ML estimates:

We ran ML-r2SCAN+rVV10 on Cu3NbSe2S2 (space group Pc) and found that its effective mass of holes is 1.02 m0. When LaAg$_{2}$Cu$_{3}$ (space group P6/mmm, #191) is calculated with ML-r²SCAN, the resistivity ρ at 300 K is 20.2 μΩ cm. We ran ML-r2SCAN+rVV10 on C7H5Br3O (space group P21/c) and found that its average electron effective mass is 4.4 m0. When PtAuGe (space group F-43m, #216) is calculated with ML-HSE06, the estimated energy band gap is 0.00 eV. When fcc Ag(111)/c-BN(100) is calculated with ML-r2SCAN+rVV10 with HSE06 band edges (remark: this method failed a lab check), the Schottky barrier height for electrons is 3.19 eV. We ran ML-r2SCAN+rVV10 on melt-quenched amorphous Se$_{46}$Te$_{29}$Ge$_{25}$ (remark: a learned potential made the glass) and found that its Young's modulus is 16.7 GPa. We ran ML-r2SCAN with HSE06 band edges on S$_\text{Cl}$ in PbFCl-type neodymium oxychloride (remark: further charges may be stable; 4f levels left out) and found that its trap level E$_{t}$ − E$_{v}$ (−/0) is 2.01 eV. We ran ML-r2SCAN+D3 on amorphous Ge41Sb25Te34 (remark: a learned potential made the glass) and found that its form. energy is 0.06 eV/atom. When melt-quenched amorphous In$_{2}$O$_{3}$-SiO$_{2}$ (molar ratio 34.2:65.8) is calculated with ML-r2SCAN+rVV10 (remark: a learned potential made the glass), the energy of formation from the elements is -2.39 eV/atom. We ran ML-r2SCAN+rVV10 on the Cd(10-10)/monolayer MoSe$_{2}$ junction and found that its energy per unit area to separate the interface into unrelaxed slabs is 0.43 J/m². We ran ML-r2SCAN+rVV10 with HSE06 band edges on Ima2 Ba2In2O5(100) on F-43m CuI(100) and found that its E$_{v}$(Ba$_{2}$In$_{2}$O$_{5}$) - E$_{v}$(CuI) is -0.47 eV. We ran ML-r2SCAN+rVV10 with HSE06 band edges on fcc Au(111)/orthorhombic SrH$_{2}$(001) (remark: this method failed a lab check) and found that its Schottky barrier height for electrons is 1.76 eV. When the Y_In–In_Y double antisite in YIn(PO$_{4}$)$_{2}$ (space group I-4m2, #119) (charge: 0) is calculated with ML-r²SCAN, the energy cost of swapping two nearby atoms is 0.24 eV. When SrLa$_{2}$In$_{2}$S$_{7}$ (space group Pbam, #55) is calculated with ML-HSE06, the electronic dielectric constant is 6.52. When a MgIn/Si(001) Schottky junction, with interfacial Ge is calculated with ML-r2SCAN with HSE06 band edges (remark: this method failed a lab check), the Schottky barrier height for electrons is 0.37 eV. When the (100) face of Mg$_{2}$PCl (space group I4$_{1}$/amd, #141) is calculated with ML-r²SCAN, the ionization energy is 4.88 eV. We ran ML-DD-RSH-CAM on Zr$_\text{Sm}$ in Nd$_{3}$SmPa$_{4}$O$_{16}$ (space group P-4m2, #115) (remark: further charges may be stable; 4f levels left out) and found that its trap level E$_{t}$ − E$_{v}$ (0/+) is 4.69 eV. We ran ML-GGA-PBEsol on PbBiAlZrO6 (space group P4/m) and found that its bulk modulus is 99 GPa. We ran an ML model of a dielectric-dependent hybrid+SOC on β-Al0.75In0.25GaO3/β-Al0.75In0.5Ga0.75O3 on β-Al0.75Ga1.25O3(−201) (remark: this method failed a lab check) and found that its E$_{v}$(β-Al$_{0.75}$In$_{0.25}$GaO$_{3}$) - E$_{v}$(β-Al$_{0.75}$In$_{0.5}$Ga$_{0.75}$O$_{3}$) is -0.27 eV. When largely disordered CaOs/a-Al$_{2}$O$_{3}$, with 4.5 interfacial O atoms per nm² is calculated with ML-r²SCAN (remark: a learned potential made the glass; this method failed a lab check), the Φ$_{m}$,eff is 3.23 eV. When P21/m ZrTe3(001) on Pm-3m SrTiO3(110) is calculated with ML-r2SCAN+rVV10 (remark: this method failed a lab check), the work per unit area to separate the interface into two free surfaces is 0.35 J/m². We ran ML-r2SCAN+rVV10 on perovskite YCrO$_{3}$(100) on a tetragonal InGaAs$_{2}$(112) [zincblende (110)] substrate (remark: this method failed a lab check) and found that its work per unit area to separate the interface into two free surfaces is 1.13 J/m². We ran ML-r²SCAN on the (113) surface of VWRh2 (space group P4/mmm) and found that its r²SCAN adsorption energy of H is -0.91 eV. When KSrMnRuO$_{6}$ (space group F-43m, #216) is calculated with ML-HSE06, the estimated energy band gap is 1.02 eV. When Ca3AlP3 (space group P-1) is calculated with ML-r2SCAN+rVV10, the bulk modulus is 56 GPa. We ran ML-r2SCAN+rVV10 on Sr$_{3}$SnI$_{2}$ (space group C2/m, #12) and found that its average electron effective mass is 0.40 m0. We ran ML-r²SCAN on the (211) face of SrMnO$_{2}$ (space group Pca2$_{1}$, #29) and found that its surface energy σ is 0.98 J/m². When KGa$_{2}$Ag$_{3}$Se$_{2}$S$_{4}$ (space group P4mm, #99) is calculated with ML-r²SCAN, the r2SCAN plasma frequency is 2.34 eV. We ran ML-r²SCAN on K$_{4}$Na$_{4}$Nd$_{3}$LuTa$_{4}$O$_{20}$ (space group P4/nmm, #129) and found that its ΔH$_{f}$ is -2.97 eV/atom. We ran ML-r²SCAN on the (11-22) face of Mo$_{9}$Si (space group P6$_{3}$/mmc, #194) and found that its work function is 4.21 eV. We ran ML-r2SCAN+rVV10 with HSE06 band edges on WC-type ZrTe(11-20)/trigonal CaMg$_{2}$Sb$_{2}$(0001) (remark: this method failed a lab check) and found that its Schottky barrier height for electrons is 0.60 eV. When monolayer PtSe2 on Ru(11-20) is calculated with ML-r2SCAN+rVV10 with HSE06 band edges (remark: this method failed a lab check), the Schottky barrier height for electrons is 1.53 eV.